Estimates, from a fitted model

Slide 4: HCSeN at a glance
ML-estimated highest Γ-point phonon frequency: 3829 cm⁻¹